* BaZn2FeNiRh3 in P-3m1, #164: ML-DFT (r2SCAN) unscreened plasma frequency 2.97 eV